Approximate values: calculated results with some random noise added.

We report the approximate r2SCAN (VASP, relaxed) segregation energy from the bulk for silicon contacted by amorphous Mo0.33Si0.67 (sample 3) with Sn in place of Si at site 1 of plane 4 (4 neighboring Si atoms) as 0.56 eV.
Result for the aluminum (111)–1L tin selenide interface, approximate r2SCAN+rVV10 level, unrelaxed work of separation: about 1.0 J/m².
The short answer is that the approximate HSE06 migration barrier (within the (0 0 1) plane) for Ge_i migration in SnO (tin monoxide) (P4/nmm, tetragonal, neutral charge state) is 0.50 eV.
The transition level above valence band (0/-1) that approximate HSE06 assigns to the N_i–S_Si complex in Si (silicon) (remark: at or just beyond a band edge in HSE06) is about 1.47 eV.
Approximate r2SCAN puts the vacancy formation energy for Mg migration by the vacancy mechanism in Ru (P63/mmc, hcp, on Ru's site, paired with a vacancy of Ru) at about 2.81 eV.
Question: For the Si_Al–N_O complex in rhombohedral lanthanum aluminate, what is the binding energy (positive if they attract) (between neutral defects) in approximate HSE06? Answer: about 3.63 eV.
Entry for migration of the Y_Zr–V_Zr pair in ZrO2 (zirconia) (P2_1/c, monoclinic, 5- charge state) (remark: The guest and the vacancy have formal charges of one sign, so they may repel, and be kept together only by the definition): approximate r2SCAN upper bound on the migration barrier (within the (1 0 0) plane) = about 2.39 eV.
Q: What is the approximate r2SCAN with HSE06 band edges hole barrier for Au2Ga on Ga2AsP(110) (remark: this method failed its lab check)? A: 0.21 eV.
Based on approximate HSE06, the migration barrier (within the (0 0 1) plane) for Si migration by the interstitial mechanism in MoS2 (P63/mmc, bulk 2H, charge +2) is estimated at 1.20 eV.
The approximate r2SCAN data give the migration barrier (in all three dimensions) for Bi migration by the vacancy mechanism in Ge (Fd-3m, diamond-cubic, on Ge's site, paired with a vacancy of Ge, charge -2, unpaired electrons: 1) (remark: At the lowest form or the saddle a carrier is only weakly bound, and spreads over much of the supercell; The program warned of excitonic_instability at the lowest form or on the highest hop, so an electronic state may not be the lowest) as 1.35 eV.
